At the ML-r2SCAN level, BaMgSb(102) (space group P4/nmm) shows a surface energy σ of 0.42 J m-2.
According to an ML model of a dielectric-dependent hybrid + spin-orbit coupling, β-AlIn0.5Ga0.5O3/β-Al0.5Ga1.5O3 on β-Ga2O3(001) (remark: this method failed a lab check) has a valence band offset of β-AlIn0.5Ga0.5O3 with respect to β-Al0.5Ga1.5O3 of 0.02 eV.